Estimates, from a fitted model

# ML-estimated bulk modulus [gigapascals]; ML-estimated formation enthalpy [eV/atom]; ML-estimated modulus of rigidity [GPa]; ML-estimated volume per atom [Å³]; ML-estimated thermal conductivity [W/(m K)]
YCo, 78 -0.17 33.4 20.0 14
LuSnAu2, 110 -0.67 24.7 20.2 27
Zr0.5Sn0.5W2S8, 22.6 -0.61 12.6 26.4 1.7
TiNb2, 145 -0.03 30.7 17.87 16
Sc3CO2, 175 -2.62 121 12.09 21
Sc4Co2V2Sn4O21, 159 -2.57 69 11.74 3.3
MnNi0.02Cu0.98Sb, 61 -0.11 34.3 18.97 3.2
Li6MgSeS3, 41.6 -1.53 29.5 17.22 3.7
Rb2Ba3Na3MgF13, 46.5 -3.61 24.9 16.23 1.2
Li6Hf2S7, 46.1 -1.66 30.2 18.10 2.0
Ca2SiGeO6, 153 -3.04 87 11.19 3.5
Hf2.86V3.65O0.35, 135 -0.31 48.2 16.95 5.0
Ge4SiN4, 113 -0.30 75 14.07 13
Ti0.918Mn0.102S2, 48.1 -1.40 28.7 19.06 4.0
LiAl2Si, 64 -0.19 48.7 17.50 11
Mn0.2Sn0.8CO3, 41.3 -1.57 18.9 14.46 2.8